Surrogate-model predictions for possibly hypothetical materials (not calculations).

When Sc_Bi in dibismuth tritelluride (Bi2Te3) (C2/m) is calculated with ML-r2SCAN+rVV10 with HSE06 band edges (remark: further charges may be stable), the transition level ε(+/0) measured down from the CBM is 0.50 eV. We ran ML-r2SCAN with HSE06 band edges on Cl_O in Li2Cu2TeO6 (C2/m) (remark: further charges may be stable) and found that its transition level ε(+/0) measured down from the CBM is 1.50 eV. When Mo_Ga in silver gallate (AgGaO2) (R-3m) is calculated with ML-r2SCAN with HSE06 band edges (remark: further charges may be stable), the transition level ε(+/0) measured down from the CBM is 0.45 eV. We ran ML-r2SCAN with HSE06 band edges on Al_Si in elemental silicon (Si) (Cmcm) (remark: further charges may be stable) and found that its transition level ε(+/0) measured down from the CBM is 1.14 eV. We ran ML-DD-RSH-CAM on Sn_In in IGZO (ZnInGaO4) (Cmcm) (remark: further charges may be stable) and found that its transition level ε(+/0) measured down from the CBM is 0.29 eV. When Au_Si in BaSi2O2N2 (Pbcn) is calculated with ML-HSE06 (remark: further charges may be stable), the transition level ε(+/0) measured down from the CBM is 2.98 eV. When Cl_S in BaPt2S4 (P21/m) is calculated with ML-DD-RSH-CAM (remark: further charges may be stable), the transition level ε(+/0) measured down from the CBM is 1.23 eV. When V_Ni in KNiYSi2O7 (P21/c) is calculated with ML-DD-RSH-CAM (remark: further charges may be stable), the transition level ε(+/0) measured down from the CBM is 5.56 eV. We ran ML-HSE06 on F_Te in Ge4Te9 (Pca21) (remark: further charges may be stable) and found that its transition level ε(+/0) measured down from the CBM is 0.73 eV. When H_i in CdMgMnO4 (Cmcm) is calculated with ML-r2SCAN with HSE06 band edges (remark: further charges may be stable), the transition level ε(+/0) measured down from the CBM is 0.69 eV. We ran ML-DD-RSH-CAM on Ge_P in ordered GaSb0.25As0.25P0.5 (Pc) (remark: further charges may be stable) and found that its transition level ε(+/0) measured down from the CBM is 1.69 eV. When Cl_S in strontium trisulfide (SrS3) (P-421m) is calculated with ML-r2SCAN with HSE06 band edges (remark: further charges may be stable), the transition level ε(+/0) measured down from the CBM is 1.91 eV. We ran ML-r2SCAN with HSE06 band edges on Cl_O in Be4Si2O7(OH)2 (P-4) (remark: further charges may be stable) and found that its transition level ε(+/0) measured down from the CBM is 2.25 eV. We ran ML-r2SCAN with HSE06 band edges on Cl_S in orthorhombic perovskite calcium hafnium sulfide (remark: further charges may be stable) and found that its transition level ε(+/0) measured down from the CBM is 0.00 eV. We ran ML-HSE06 on Si_Ga in tetragonal double perovskite Sr2GaSbO6 (remark: further charges may be stable) and found that its transition level ε(+/0) measured down from the CBM is 0.00 eV. When interstitial K in KTl3Cl4 (Cmmm) is calculated with ML-HSE06 (remark: further charges may be stable), the transition level ε(+/0) measured down from the CBM is 0.13 eV. When Ru_S in RbPt2S3 (R-3m) is calculated with ML-r2SCAN with HSE06 band edges (remark: further charges may be stable), the transition level ε(+/0) measured down from the CBM is 1.55 eV. We ran ML-r2SCAN+rVV10 with HSE06 band edges on Ir_S in iridium disulphide (IrS2) (P21/c) (remark: further charges may be stable) and found that its transition level ε(+/0) measured down from the CBM is 0.85 eV. We ran ML-HSE06 on C_O in double perovskite Ba2InSbO6 (remark: further charges may be stable) and found that its transition level ε(+/0) measured down from the CBM is 0.40 eV. When Au_In in Ca2In2O5 (Ima2) is calculated with ML-r2SCAN with HSE06 band edges (remark: further charges may be stable), the transition level ε(+/0) measured down from the CBM is 2.08 eV. When La_Ba in Ba2MgBi2 (Cmc21) is calculated with ML-DD-RSH-CAM (remark: further charges may be stable), the transition level ε(+/0) measured down from the CBM is 0.00 eV. We ran ML-HSE06 on N on O's site in Ba2ZrO4 (I4/mmm) (remark: further charges may be stable) and found that its transition level ε(+/0) measured down from the CBM is 3.22 eV. When Nd_Mg in Mg2NdSbN4 (Pmn21) is calculated with ML-DD-RSH-CAM (remark: further charges may be stable; 4f levels left out), the transition level ε(+/0) measured down from the CBM is 0.14 eV. When O_As in FeSi4As4 (P1) is calculated with ML-DD-RSH-CAM (remark: further charges may be stable), the transition level ε(+/0) measured down from the CBM is 0.49 eV.